ML estimates (not first-principles results)

Task: estimate the ML-DFT-r2SCAN result for non-crystalline WHfOx (W:Hf = 51:49) (remark: a learned potential made the glass).
Answer: dielectric constant κ (static) 12

Task: estimate the ML-DFT-r2SCAN result for a Ta₃Ag/a-HfSiO₄ gate stack (remark: a learned potential made the glass).
Answer: unrelaxed W_sep 1.1 J/m2